| Formula | Symmetry | Case | Method | Result |
|---|---|---|---|---|
| SrMn2AsP | I4mm | at 300 K | ML-r²SCAN | frequency at which the normalised accumulated lattice thermal conductivity reaches 50% 62.4 cm^-1 |
| Cu2LaSr3 | Pmc2_1, no. 26 | - | ML-r²SCAN | largest intraband plasma frequency 2.21 eV |
| Al4Pd2ScTa | Amm2, no. 38 | - | ML-r²SCAN | speed of longitudinal sound waves 5.76 km/s |
| Mn2NbRu | P-62m, no. 189 | - | ML-r²SCAN | lowest bulk plasmon energy 11.4 eV |
| SnTmZr2 | Cmcm, no. 63 | - | ML-r²SCAN | Young's modulus E 118 GPa |
| Ga4InLa2Ni3 | P-4m2, no. 115 | - | ML-r²SCAN | lowest bulk plasmon energy 13.5 eV |
| Au2MnSc | Cmcm, no. 63 | - | ML-r²SCAN | cohesive energy 4.17 eV atom⁻¹ |
| Mg3O7Ti2 | Cmc2_1, no. 36 | - | ML-r2SCAN shifted to the HSE06 gap | limiting efficiency of a 0.5-micrometre-thick solar cell based on the direct absorption spectrum 0.0 % |
| Ca2MoO6Te | P2_1/c, no. 14 | - | ML-r²SCAN | width of the largest phonon bandgap 67 cm^-1 |
| AuIrW2 | Pmm2, no. 25 | - | ML-r²SCAN | average elastic wave velocity vm 2.80 km/s |
| Ca2N4WZn | I-42m, no. 121 | - | ML-r²SCAN | splitting of the top two valence bands 0.172 eV |
| KNbAl4Bi2Br4O11 | P21 | - | ML-r2SCAN+rVV10 | negative ratio of transverse to axial strain 0.259 |